# Estimates from a network trained on simulations (not calculations)

When UH2Cl2 (P-3m1) is calculated with ML-r²SCAN+rVV10, the hole effective mass mp* is 14 m_0.

We ran ML-DD-r²SCANH with spin-orbit coupling on MgGaAlTe3Se (P1, triclinic) and found that its estimated Eg is 2.7 eV.

We ran ML-r2SCAN meta-GGA on the (110) facet of MnCN2 (I-42d, tetragonal) (from the bulk band edges) and found that its E_vac − E_VBM is 5.5 eV.

When Sc6ZrO2N3 (C2/m, monoclinic) is calculated with ML-r2SCAN meta-GGA, the incompressibility is 158 GPa.

When the tetragonal Sn (100)/orthorhombic RbO (011) interface is calculated with ML-r²SCAN+rVV10 with HSE06 band edges (remark: this method failed a lab check), the electron Schottky barrier is 2.6 eV.

When O-terminated diamond (001) covered by ErS is calculated with ML-r2SCAN meta-GGA, the interface energy E_int is -5.2 J/m².

When a P-site vacancy (V_P) in In8Al23BP32 (P-42m, tetragonal) is calculated with ML-r²SCAN with HSE06 band edges (remark: further charges may be stable), the (1+/0) defect level above the top of the valence band is 1.6 eV.

We ran ML-r2SCAN meta-GGA on W in dilute solid solution in fcc Au and found that its solution energy relative to the elemental solute is 2.4 eV.

When Ga2AsSb (001) covered by TaC is calculated with ML-r2SCAN meta-GGA, the interface energy E_int is 1.4 J/m².

When non-crystalline silicon magnesium oxynitride (Mg/(Si+Mg) = 0.04, N/(N+O) = 0.4) is calculated with ML-r²SCAN+rVV10 (remark: a learned potential made the glass), the gravimetric density is 2.6 g cm⁻³.

We ran ML-r2SCAN meta-GGA on the (10-13) facet of Hf2ZrO6 (P-31m, trigonal) and found that its specific surface energy is 1.3 J/m².

When NaTl3Br4 (Cmmm, orthorhombic) is calculated with ML-r²SCAN+rVV10, the hole effective mass mp* is 0.4 m_0.